Surrogate-model predictions

1. zinc-blende CdTe, N in place of one Te atom paired with an extra, interstitial N atom: ML-HSE06 (remark: shallow levels aren't counted) transition level above valence band (+1/0) 0.37 eV
2. wurtzite GaN, Zn_Ga-Mn_i complex: ML-predicted HSE06 (remark: shallow levels aren't counted) +2/+1 charge-state transition energy above the VBM 1.29 eV
3. theta-Al2O3, substitutional silicon on the oxygen sublattice paired with tellurium at an oxygen site: ML-predicted HSE06 (remark: shallow levels aren't counted) +4/+2 ionization level above the VBM 1.8 eV
4. wurtzite AlN, first-neighbour pair formed by interstitial H and substitutional Ga on the N site: ML-predicted HSE06 (remark: shallow levels aren't counted) (+5/+3) level measured from the valence band maximum 0.28 eV
5. zinc-blende GaAs, Mo_Ga-Se_As complex: ML-estimated HSE06 (remark: shallow levels aren't counted) transition level above valence band (+1/0) 0.73 eV
6. β-Si3N4 (P63/m), Sn_Si substitution beside Si on the N site: ML-predicted HSE06 (remark: shallow levels aren't counted) transition level above valence band (-1/-3) 4.99 eV
7. baddeleyite-type HfO2, Nb atom occupying a Hf site paired with interstitial Li: ML-predicted HSE06 (remark: shallow levels aren't counted) -1/-2 level relative to the VBM 5.66 eV
8. bulk 2H-WSe2, P_Se substitutional defect next to a single Cr interstitial: surrogate HSE06 (remark: shallow levels aren't counted) transition level above valence band (+1/0) 1.23 eV
9. zinc-blende InP, one Cl atom in place of a host P atom next to the Sn_In substitutional defect: estimated HSE06 (remark: shallow levels aren't counted) E(+3/+2) − E_VBM 0.43 eV
10. zircon-type ZrSiO4, Ca at a Zr site beside C on the Si site: ML-estimated HSE06 (remark: shallow levels aren't counted) location of ε(-1/-2) above the valence band edge 1.8 eV
11. tetragonal SrTiO3, Hf_Ti-C_i pair: ML-predicted HSE06 (remark: shallow levels aren't counted) ε(0/-1) above the valence band maximum 3.04 eV
12. Hf0.5Zr0.5O2 in hafnia's polar orthorhombic form, with Hf and Zr in alternate (001) planes, substitutional Li on the Hf site and one Se atom in place of a host O atom side by side: ML-predicted HSE06 (remark: shallow levels aren't counted) (+3/+1) level measured from the valence band maximum 1.56 eV